Approximate values from a learned model for known or invented materials (not simulated directly).

At the ML-r2SCAN with HSE06's shift level, amorphous Nb5Sb2Se3 (remark: a learned potential made the glass; this method failed a lab check) shows a predicted Tauc-plot optical bandgap of 1.99 eV.